However they are worded, all statements below give machine-learned estimates of the named method's results, not calculations or measurements. Some random noise has been added.

In this work, the binding energy Eb for neutral pair from neutral constituents (energy cost of separating the pair) for an Au–Cl defect pair (Au_Si–Cl_Si) in silicon-I at the ML-predicted HSE06 hybrid DFT level is about 2.34 eV.
This section concerns the Be-Ni pair (Be<sub>Si</sub>–Ni<sub>Si</sub>) in silicon, whose complex binding energy for neutral defects (energy cost of separating the pair) in ML-predicted HSE06 hybrid DFT is 0.7 eV.
According to ML-predicted HSE06 hybrid DFT, the binding energy (positive if they attract) (between neutral defects) for Co on a lattice site adjacent to Cu on a lattice site in Si (silicon) equals about 0.47 eV.
This section concerns a pair made of a substitutional Na dopant and vanadium at an interstitial site in Ge (germanium), whose pairing energy (positive if bound) for neutral pair from neutral constituents in ML-predicted HSE06 hybrid DFT is 2.30 eV.
Q: What is the ML-predicted HSE06 hybrid DFT pairing energy (neutral defects, > 0 is attractive) for the B_Si-Ta_i associate in Si? A: about 1.5 eV.
Modelling the complex formed when one manganese atom in an interstitial position joins the C3V complex in Si with ML-predicted HSE06 hybrid DFT, one finds that the trap binding energy (last interstitial only, all species neutral, positive if trapped) is about 3.0 eV.
The short answer is that the ML-predicted HSE06 hybrid DFT E$_{bind}$ for neutral defects (positive if bound) for Ba on Si's site next to interstitial S in diamond cubic Si (Fd-3m) is 2.3 eV.
For the complex formed by the Si vacancy and Cu substituting for Ge in zinc-blende SiGe (No. 216, modeled as an ordered alloy), the ML-predicted HSE06 hybrid DFT E_bind (neutral pair from neutral constituents, > 0 is attractive) is 1.4 eV.
As for the Li–Ca complex (Li_i–Ca_Ge) in zinc-blende SiGe (ordered alloy), the pairing energy (neutral defects, energy released on pairing) with ML-predicted HSE06 hybrid DFT comes out at about 1.96 eV.
If ML-predicted HSE06 hybrid DFT is used for the Ag_Si-O_Si complex in zinc-blende Si₀.₅Ge₀.₅ (modeled as an ordered alloy), the resulting binding energy (positive if they attract) (between neutral defects) is about 1.0 eV.
The ML-predicted HSE06 hybrid DFT number for the incremental interstitial binding energy of palladium at an interstitial site held at a monovacancy with four Zn substituted in its first shell in diamond cubic elemental silicon (No. 227) (remark: all defects neutral) is 2.1 eV.
In the ML-predicted HSE06 hybrid DFT description of the hydrogen-silver pair (H_Si–Ag_Si) in zinc-blende SiGe (alloy with ordered site occupancy), the binding energy (positive if they attract) (between neutral defects) is 1.1 eV.
For the (Au(Ge)–In(Ge)) defect complex in zinc-blende SiGe (alloy with ordered site occupancy), the association energy for neutral defects (positive if bound) at the ML-predicted HSE06 hybrid DFT level of theory is 0.7 eV.
Entry for the C_Ge-Mg_Ge associate in diamond-cubic Ge (Fd-3m, no. 227): ML-predicted HSE06 hybrid DFT binding energy (positive if they attract) (between neutral defects) = 1.2 eV.
The ML-predicted HSE06 hybrid DFT functional places the binding energy of the complex (neutral defects, isolated defects minus complex) for interstitial Hf next to interstitial Pd in zinc-blende SiGe (F-43m, an ordered alloy) at 1.4 eV.
